Estimates, from a fitted model

# ML-estimated Debye temperature [K]; ML-estimated bulk modulus [GPa]; ML-estimated thermal conductivity [W/(m K)]; ML-estimated volume per atom [Å³]; ML-estimated Young's modulus [gigapascals]
Ge2MoW | 430 209 11.9 15.19 291
trigonal Ge2Te6As3 [P-31c, #163] | 200 39.6 0.85 27.1 57
K2Cr3P3 | 280 39.5 5.00 20.4 57
cubic YMg3Ru4O12 [Im-3, #204] | 540 195 3.77 10.50 204
HfGe3C3Br2O9 | 240 23.4 3.17 18.82 37.3
TlSb3 | 140 31.6 7.2 30.1 38.0
ZrCuO4 [Cmcm] | 470 132 5.7 11.34 165
V3Te2 | 250 58 5.1 18.91 84
Fe5SnGa | 330 121 11.8 13.45 139
Ca3Ir4Al13 [Pm-3n] | 410 121 15.4 17.05 169
HoMg0.8Sn0.2Pt | 220 94 15.3 20.8 93
Nb2BAu | 360 219 24.5 14.44 257
YNiB2 | 590 162 23.3 11.87 259
Ru3Hf2Ge5 | 340 174 3.66 15.83 210
In0.2Ga0.8Sb | 250 54 8.3 29.6 74
Cu2Si | 380 134 71 12.76 144
Mg0.92Cd0.08Se | 330 60 2.35 21.4 82
SrSn3 | 200 40.4 12.7 28.2 53
CaAuSi3 | 380 97 30.0 18.64 117
MnSr2Sn | 210 34.4 1.76 32.6 46.5
cubic TiSbRu2 [Fm-3m, #225] | 390 211 17.8 15.19 261
Nb7Ru3B8 | 630 285 26.2 11.42 442
Bi2Au | 140 72 19.0 26.7 56
Ti4Cr | 340 114 12.3 16.25 110